Estimated by a model fitted to DFT

A nearest-neighbor pair of Zn on the Ge site and K in place of one Ge atom in rutile GeO2 was studied in estimated HSE06, where its binding energy (positive if they attract) (between neutral defects) equals 1.87 eV.
Within ML-estimated HSE06, Y on Cu's site next to interstitial H in cuprite Cu2O is found to have a binding energy of the neutral pair of 0.7 eV.
Within ML-estimated HSE06, the nearest-neighbour configuration of a single Mg atom replacing Zn and Fe substituting for Ga in crystalline InGaZnO4, with Ga and Zn ordered in rows is found to have a binding energy when E_F lies at the conduction band's bottom of 0.04 eV.
A Br_O substitution paired with a Ca atom occupying a Si site in α-quartz SiO2 in P3221 was studied in ML-HSE06, where its binding energy, neutral complex from neutral partners equals 6.44 eV.
Within estimated HSE06, the N_O-Se_N pair in sinoite (Si2N2O) is found to have a neutral complex dissociation energy of 3.97 eV.
Within surrogate HSE06, a carbon atom occupying an oxygen site next to a vacant oxygen site in bixbyite Sc2O3 is found to have a binding energy for all-neutral constituents of 2.65 eV.
Within surrogate HSE06, the As_Al substitutional defect as a nearest neighbour of a single Ba atom replacing Al in corundum (Al2O3) is found to have a binding energy (Fermi level at mid-gap) of 1.03 eV.
A complex of C replacing a Ca atom and C replacing a F atom in α-CaF2 was studied in ML-predicted HSE06, where its defect-pair binding energy for C_Ca(+2) + C_F(+3) → C_Ca–C_F(+5) equals 2.12 eV.
Within ML-predicted HSE, Cl on C's site next to interstitial vanadium (V, which isn't a vacancy) in 4H-SiC in P63mc is found to have a pair binding energy (energy cost of separating the pair) for Cl_C^•• + vanadium_i^• -> (Cl_C–vanadium_i)^••• of 0.18 eV.
Ti on Hf's site next to Zr on Si's site in HfSiO4 in I41/amd was studied in surrogate HSE06, where its binding energy, neutral complex from neutral partners equals 0.37 eV.
Interstitial Na next to interstitial W in bulk 2H-WSe2 was studied in surrogate HSE06, where its reaction energy gain for Na_i(+1) + W_i(-1) → Na_i–W_i(0) equals 0.49 eV.
The Ag_Hf-Mg_Hf complex in o-HfO2 in Pca21 was studied in estimated HSE06, where its energy lowering upon pairing, Ag_Hf(0) + Mg_Hf(0) → Ag_Hf–Mg_Hf(0) equals 1.26 eV.
A nearest-neighbor pair of an extra, interstitial Ge atom and C substituting for Ge in Ge-I was studied in ML-predicted HSE06, where its binding energy of the neutral pair equals 1.18 eV.
Ag on Zr's site next to a vacancy of O in Hf0.5Zr0.5O2 in hafnia's polar orthorhombic form, with Hf and Zr in alternate (001) planes was studied in ML-HSE06, where its defect-pair binding energy for Ag_Zr(-3) + v_O(-2) → Ag_Zr–v_O(-5) equals 0.41 eV.
The F_C-V_C pair in diamond (C) was studied in surrogate HSE06, where its binding energy at E_F = mid-gap equals 6 eV.
A nearest-neighbor pair of Mn substituting for Si and As on the Si site in beta-Si3N4 was studied in estimated HSE06, where its binding energy evaluated at mid-gap equals 1.11 eV.
Within estimated HSE06, an interstitial O atom adjacent to one Lu atom in place of a host Zr atom in monoclinic ZrO2 is found to have an energy released by the reaction Lu_Zr(-1) + O_i(-2) → Lu_Zr–O_i(-3) of -0.12 eV.
The Hf_Ga-Na_Ga complex in β-Ga2O3 was studied in ML-HSE06, where its reaction energy gain for Hf_Ga(+1) + Na_Ga(+1) → Hf_Ga–Na_Ga(+2) equals -0.05 eV.
Within ML-predicted HSE06, a single Ca atom replacing In immediately neighbouring the V_O defect in bixbyite In2O3 is found to have a binding energy (positive if they attract) (Ca_In(0) + v_O(+2) → Ca_In–v_O(+2)) of 0.47 eV.
Within ML-predicted HSE06, Ag on Ga's site next to Ca on Ga's site in zinc-blende GaAs is found to have an energy gain upon Ag_Ga(0) + Ca_Ga(-1) → Ag_Ga–Ca_Ga(-1) of 0.12 eV.
Within ML-estimated HSE06, the H_i defect and substitutional Ta on the Ti site side by side in rutile TiO2 is found to have a complex binding energy, Ta_Ti(0) + H_i(0) → Ta_Ti–H_i(0) of 0.05 eV.
A complex of Cl substituting for Te and the Li-on-Zn substitution at nearest-neighbour separation in zinc-blende ZnTe was studied in surrogate HSE06, where its fixed-charge binding energy for Cl_Te(-1) + Li_Zn(-1) → Cl_Te–Li_Zn(-2) equals 0.2 eV.
Within ML-predicted HSE06, the 1NN complex of substitutional Y on the Zn site with a single Zn vacancy in zinc-blende ZnSe is found to have a binding energy for E_F pinned at mid-gap of 0.96 eV.
Platinum substituting for silicon next to scandium substituting for silicon in zinc-blende SiGe (an ordered alloy) was studied in surrogate HSE06, where its fixed-charge binding energy for Pt_Si(0) + Sc_Si(-1) → Pt_Si–Sc_Si(-1) equals 0.14 eV.